amorphous Sn51Ca49 oxide
functional: ML-r2SCAN with HSE06's shift
remark: a learned potential made the glass; this method failed a lab check
real part of the refractive index at 633 nm: 1.931

amorphous Al97Sc3 oxide
functional: ML-r2SCAN with HSE06's shift
remark: a learned potential made the glass; this method failed a lab check
real part of the refractive index at 633 nm: 1.686

glassy Al$_{0.57}$Sc$_{0.3}$B$_{0.13}$O$_{x}$N$_{y}$ (N/(N+O) = 0.07)
functional: ML-r2SCAN with HSE06's shift
remark: a learned potential made the glass; this method failed a lab check
real part of the refractive index at 633 nm: 1.820

glassy Ga$_{2}$O$_{3}$-In$_{2}$O$_{3}$-ZnO-Al$_{2}$O$_{3}$ (24.6 mol% ZnO, 16.7 mol% In$_{2}$O$_{3}$ and 8.8 mol% Al$_{2}$O$_{3}$, balance Ga$_{2}$O$_{3}$)
functional: ML-r2SCAN with HSE06's shift
remark: a learned potential made the glass; this method failed a lab check
real part of the refractive index at 633 nm: 1.923

glassy Ta$_{2}$O$_{5}$-Al$_{2}$O$_{3}$-TiO$_{2}$ (21.3 mol% Al$_{2}$O$_{3}$ and 14.8 mol% TiO$_{2}$, balance Ta$_{2}$O$_{5}$)
functional: ML-r2SCAN with HSE06's shift
remark: a learned potential made the glass; this method failed a lab check
real part of the refractive index at 633 nm: 2.021

amorphous Al47La18Hf18Ti17 oxide
functional: ML-r2SCAN with HSE06's shift
remark: a learned potential made the glass; this method failed a lab check
real part of the refractive index at 633 nm: 1.952

amorphous Sn48Pd20In19W13 oxide
functional: ML-r2SCAN with HSE06's shift
remark: a learned potential made the glass; this method failed a lab check
real part of the refractive index at 633 nm: 2.098

amorphous Sn81Al10Si9 oxide
functional: ML-r2SCAN with HSE06's shift
remark: a learned potential made the glass; this method failed a lab check
real part of the refractive index at 633 nm: 1.995